Surrogate-model predictions

Crystal, Functional, Remark, Work of separation W_sep [J/m^2]
NiAl(110) coating on LaGaO3(120), surrogate r2SCAN+rVV10, this method failed a lab check: a work of adhesion's change between two substrates, 0.99
Ni(111) coating on Ru-terminated RuSi(111), surrogate r2SCAN+rVV10, "this method has passed no lab check, and failed one on pairs that react", 3.71
ErMg(111) deposited on SrCaSn(100), surrogate r2SCAN+rVV10, this method failed a lab check: work of separation, 1.39
Pb2ZrTiO6(110) [perovskite (100)] deposited on CsAu(110), surrogate r2SCAN+rVV10, -, 0.76
Ce(001) coating on α-cristobalite-type SiO2(001), surrogate r2SCAN+rVV10, this method failed a lab check: a work of adhesion's change between two substrates, 2.88
Al(001) coating on LaScO3(001), surrogate r2SCAN+rVV10, this method failed a lab check: a work of adhesion's change between two substrates, 1.53
Im-3m W(100) on P-31m Ta2N(0001), surrogate r2SCAN+rVV10, -, 6.01
Pnma GeSe(100) on Pnma SrH2(100), surrogate r2SCAN+rVV10, -, 0.64
Immm K2PtS2(001) on Cmc21 Si2N2O(110), surrogate r2SCAN+rVV10, -, 0.65
P-421c Pd4Se(110) on P21/c SrNb2O6(010), surrogate r2SCAN+rVV10, this method failed a lab check: work of separation, 1.24
Fm-3m Mg2Si(110) on P-4m2 HgCdTe2(001) [zincblende (100)], surrogate r2SCAN+rVV10, -, 0.73
HoS(100) deposited on Ag2ZnSnS4(001), surrogate r2SCAN+rVV10, this method failed a lab check: work of separation, 1.27
R-3m PtCoO2(01-12) on P6/mmm ScB2(0001), surrogate r2SCAN+rVV10, -, 4.44
Ca(111) deposited on NaCl(110), surrogate r2SCAN+rVV10, this method failed a lab check: work of separation, 0.41
P-3m1 CaMg2Bi2(10-11) on P-3m1 CaMg2Sb2(10-11), surrogate r2SCAN+rVV10, -, 1.05
CaTi2O4(001) deposited on CuRhO2(11-20), surrogate r2SCAN+rVV10, this method failed a lab check: work of separation, 2.74
I4/mmm TiGa3(112) on P42/mnm CoF2(110), surrogate r2SCAN+rVV10, this method failed a lab check: work of separation, 1
AlPO4(10-10) deposited on ferroelectric orthorhombic HfO2(210), surrogate r2SCAN+rVV10, -, 1.72
YbIn(110) deposited on SiSe2(110), surrogate r2SCAN+rVV10, this method failed a lab check: work of separation, 0.67
Sn(110) deposited on AgInSe2(110), surrogate r2SCAN+rVV10, this method failed a lab check: work of separation, 0.62
TaSb2(20-1) deposited on FePt(001), surrogate r2SCAN+rVV10, -, 2.95
Im-3m Nb(100) on P63/mmc WS2(0001), surrogate r2SCAN+rVV10, this method failed a lab check: work of separation, 1.79
P63/mmc V2AlC(0001) on P42/mnm TaO2(110), surrogate r2SCAN+rVV10, -, 2.97
Os(0001) deposited on TiAl(101), surrogate r2SCAN+rVV10, -, 5.85
Re(0001) deposited on tetragonal MoO2(100), surrogate r2SCAN+rVV10, -, 3.26
ZrH2(101) deposited on hexagonal Co(10-11), surrogate r2SCAN+rVV10, -, 3.08
hexagonal CdS(11-20) deposited on PtS(001), surrogate r2SCAN+rVV10, -, 0.92
Sn(100) on YF3(111) (β-YF3 structure), surrogate r2SCAN+rVV10, this method failed a lab check: a work of adhesion's change between two substrates, 0.34
TiSi2(001) [Fddd] deposited on GeSb2Te4(0001), surrogate r2SCAN+rVV10, this method failed a lab check: work of separation, 1.22
V3Si(110) deposited on CsCl(110), surrogate r2SCAN+rVV10, this method failed a lab check: work of separation, 0.75
NbAs(001) deposited on DyCl3(010), surrogate r2SCAN+rVV10, this method failed a lab check: work of separation, 1.1
Co2Si(101) deposited on Nb2AlC(0001), surrogate r2SCAN+rVV10, -, 5.51